Estimates, from a fitted model

For each compound: ML-estimated volume per atom [Å³]; ML-estimated formation enthalpy [eV/atom]; ML-estimated characteristic Debye temperature [kelvin]; ML-estimated linear coefficient of thermal expansion [10⁻⁶/K]; ML-estimated temperature of fusion [K]
OsZnCa2O6, 11.49 -2.22 417 10 1645
BaLi2Cu(VS4)2, 21.7 -1.15 257 16 1070
SnNaKS3, 27.4 -1.05 207 24 888
In1.4Al0.6Te5, 33.9 -0.31 166 18 892
Na6InBr3S3, 25.4 -1.47 229 29 1009
GaCdBO4, 11.06 -2.19 423 6.3 1530
Ge6H10OCs2S, 19.20 -0.26 188 27 497
KGe3H2BrO3 (#14), 17.92 -1.19 227 24 609